Calculated results with some random noise added

* monoclinic ZrO2 (P2_1/c), Nb_{Zr}–H_{i} center: approximate DFT-HSE06 transition level above valence band (-1/-2) 4.89 eV
* m-HfO2, Al_{Hf}–Vac_{O} center: approximate DFT-HSE06 transition level above valence band (+2/+1) 0.7 eV
* c-Si, Zn_{Si}–Fe_{i} center: approximate DFT-HSE06 transition level above valence band (0/-1) 0.69 eV